Estimated by a model fitted to DFT

Compound & Space group & System & Functional & Remark & Result \\
\hline
baddeleyite (ZrO$_{2}$) & - & Lu on the Zr site complexed with As on the Zr site & surrogate HSE06 hybrid DFT & shallow levels aren't counted & transition level ε(2-/4-) measured from the VBM 4.8 eV \\
anatase TiO2 & I41/amd & Nb on Ti's site next to Te on O's site & ML-HSE06 hybrid DFT & - & binding energy E$_{b}$ (positive if bound) for Fermi level in the middle of the gap -0.15 eV \\
Al2O3 & C2/m & Sb migration by the interstitial mechanism, θ-phase, charge +3 & ML-estimated r2SCAN meta-GGA & - & migration barrier 1.44 eV \\
diamond (C) & - & Te on a lattice site complexed with Pt on a lattice site & estimated HSE06 hybrid DFT & - & binding energy E$_{b}$ (positive if bound) for Fermi level at the conduction band minimum 3.4 eV \\
zinc-blende ZnSe & - & missing Zn atom complexed with F on the Se site & ML-predicted HSE06 hybrid DFT & - & binding energy E$_{b}$ (positive if bound) for neutral defects 3.02 eV \\
cubic GaAs & - & interstitial K atom complexed with Cu on the Ga site & ML-predicted HSE06 hybrid DFT & shallow levels aren't counted & transition level ε(0/-) measured from the VBM 0.18 eV \\
ferroelectric orthorhombic HfO$_{2}$ & - & Si on the O site complexed with In on the Hf site & estimated HSE06 hybrid DFT & shallow levels aren't counted & transition level ε(5+/3+) measured from the VBM 2.43 eV \\
wurtzite AlN & P63mc & Al on N's site next to Y on Al's site & ML-HSE06 hybrid DFT & - & binding energy E$_{b}$ (positive if bound) for Al$_{\mathrm{N}}^{4+}$ + Y$_{\mathrm{Al}}^{0}$ → (Al$_{\mathrm{N}}$-Y$_{\mathrm{Al}}$)$^{4+}$ 1.04 eV \\